Surrogate-model predictions for materials that may not exist:

Task: estimate the ML-r²SCAN result for CaInPd [Pnma].
Answer: ħω_p (r²SCAN) 4.30 eV

Task: estimate the ML-r²SCAN result for a dilute Hf dopant in Au [Fm-3m].
Answer: impurity solution energy relative to its pure element -1.80 eV

Q: What does ML-r²SCAN give for Hf3NiSn2 [Pnma]?
A: The formation energy per atom is -0.42 eV/atom.

Q: What does ML-r²SCAN give for Ba2ThZn2As4 [R-3m]?
A: The formation energy per atom is -1.16 eV/atom.

Task: estimate the ML-r²SCAN result for amorphous Sn53Zn30As17 oxide (remark: a learned potential made the glass).
Answer: total dielectric constant (electronic + ionic) 13.7

Q: What does ML-r2SCAN+rVV10 give for Ga4MgTe7 [Pmn21]?
A: The hole effective mass mp* is 0.85 m₀.

Task: estimate the ML-r²SCAN result for BaGaGe3 [I4mm].
Answer: formation energy per atom -0.35 eV/atom

Task: estimate the ML-r2SCAN+rVV10 with HSE06 band edges result for Al on Ge's site in GeAs4Se8 [F-43m] (remark: further charges may be stable).
Answer: (1−/0) charge transition level above the VBM 0.00 eV

Q: What does ML-HSE06 give for BaReO4 [Cmcm]?
A: The estimated band-gap energy is 0.05 eV.

Q: What does ML-r²SCAN give for SrCuIn [P-62m]?
A: The formation energy per atom is -0.26 eV/atom.

Q: What does ML-r2SCAN with HSE06's shift give for Zr0.61Si0.39O1.24N0.51 glass (remark: a learned potential made the glass; this method failed a lab check)?
A: The estimated Tauc optical gap is 3.78 eV.

Q: What does ML-r2SCAN with HSE06's shift give for Si0.44Al0.32Hf0.24O0.74N0.74 glass (remark: a learned potential made the glass; this method failed a lab check)?
A: The estimated Tauc optical gap is 4.14 eV.

Q: What does ML-r²SCAN give for the c-BN(110)–IrGe interface?
A: The interface energy E_int is 3.85 J m-2.

Q: What does an ML model of a dielectric-dependent hybrid + spin-orbit coupling give for the interface of β-AlIn0.5Ga0.5O3 with β-AlIn0.25Ga0.75O3, (−201) orientation, at the in-plane lattice constant of β-Al1.5In0.25Ga0.25O3 (remark: this method failed a lab check)?
A: The valence band discontinuity ΔEv (positive if higher in β-AlIn0.5Ga0.5O3) is 0.31 eV.

Q: What does ML-r2SCAN+D4 give for a (010)-oriented Ca2BeCu2GeS6 surface [P21/c]?
A: The IP is 4.96 eV.

Q: What does ML-r2SCAN+rVV10 give for GeSnTe2Se2 [P21/m]?
A: The formation energy per atom is -0.18 eV/atom.